# Predictions of a model fitted to DFT for materials that may not exist

Q: What does ML-DFT-r2SCAN give for EuSmSb2O8 (P4/mmm)?
A: The gap to the next-higher conduction band in the same spin channel is 0.13 eV.

Q: What does ML-r²SCAN+rVV10 give for GdPdBi (F-43m)?
A: The gap to the next-higher conduction band in the same spin channel is 0.61 eV.

Q: What does ML-r²SCAN+U give for orthorhombic WMnO₃F₂ (Cmcm)?
A: The gap to the next-higher conduction band in the same spin channel is 0.02 eV.

Task: estimate the ML-r²SCAN+U+rVV10 result for Cu2TiF8 (P-1).
Answer: gap to the next-higher conduction band in the same spin channel 0.07 eV

Q: What does ML-DFT-r2SCAN give for monoclinic RuTa₃La₁₀Ca₂O₂₇ (P2₁)?
A: The gap to the next-higher conduction band in the same spin channel is 0.01 eV.

Task: estimate the ML-DFT-r2SCAN result for orthorhombic Cu₂Sc₂Sr₂O₇ (Ima2).
Answer: gap to the next-higher conduction band in the same spin channel 0.01 eV

Task: estimate the ML-r²SCAN+U result for cubic NpCrO₃ (Pm3̄m).
Answer: gap to the next-higher conduction band in the same spin channel 0.06 eV

Q: What does ML-DFT-r2SCAN give for orthorhombic UDy₂N₄ (Pbam)?
A: The gap to the next-higher conduction band in the same spin channel is 0.01 eV.

Task: estimate the ML-r²SCAN+U result for trigonal Cs₃VAs₂O₈ (P3̄m1).
Answer: gap to the next-higher conduction band in the same spin channel 1.15 eV

Task: estimate the ML-r²SCAN+U+rVV10 result for monoclinic MnGe₂Br₆ (C2/m).
Answer: gap to the next-higher conduction band in the same spin channel 0.24 eV

Task: estimate the ML-r²SCAN+U result for monoclinic MnRbPO₄ (P2₁).
Answer: gap to the next-higher conduction band in the same spin channel 1.00 eV

Task: estimate the ML-r²SCAN+U result for rhombohedral Np₃Ba₄LiO₁₂ (R3̄).
Answer: gap to the next-higher conduction band in the same spin channel 0.01 eV

Task: estimate the ML-DFT-r2SCAN result for monoclinic VSrN₂ (P2₁/c).
Answer: gap to the next-higher conduction band in the same spin channel 0.02 eV

Q: What does ML-r²SCAN+U give for orthorhombic MoLaO₄ (Cmcm)?
A: The gap to the next-higher conduction band in the same spin channel is 0.06 eV.

Q: What does ML-r²SCAN+U+rVV10 give for MnGa2Br2Cl6 (C2/m)?
A: The gap to the next-higher conduction band in the same spin channel is 0.37 eV.

Task: estimate the ML-r²SCAN+rVV10 result for monoclinic RuRbH₂Cl₈ (C2/m).
Answer: gap to the next-higher conduction band in the same spin channel 0.07 eV

Q: What does ML-DFT-r2SCAN give for triclinic V₂CuAg₂SrO₈ (P1̄)?
A: The gap to the next-higher conduction band in the same spin channel is 0.30 eV.

Q: What does ML-r²SCAN+U give for orthorhombic AgFeO₄Se (P2₁2₁2₁)?
A: The gap to the next-higher conduction band in the same spin channel is 0.00 eV.

Task: estimate the ML-DFT-r2SCAN result for rhombohedral IrBi₄V₃O₁₂ (R3).
Answer: gap to the next-higher conduction band in the same spin channel 0.07 eV

Q: What does ML-r²SCAN+rVV10 give for monoclinic P₄H₁₂Cu₂F₄Ti₂O₄ (C2/c)?
A: The gap to the next-higher conduction band in the same spin channel is 0.01 eV.

Task: estimate the ML-r²SCAN+U result for CoTiF6 (C2).
Answer: gap to the next-higher conduction band in the same spin channel 0.01 eV

Q: What does ML-r²SCAN+rVV10 give for monoclinic PuAg₂CaI₈ (P2/m)?
A: The gap to the next-higher conduction band in the same spin channel is 0.05 eV.

Q: What does ML-r²SCAN+U+rVV10 give for monoclinic Ga₂FeBr₂F₆ (P2/m)?
A: The gap to the next-higher conduction band in the same spin channel is 0.53 eV.

Q: What does ML-r²SCAN+U give for rhombohedral MoNi₂BiO₆ (R3)?
A: The gap to the next-higher conduction band in the same spin channel is 0.19 eV.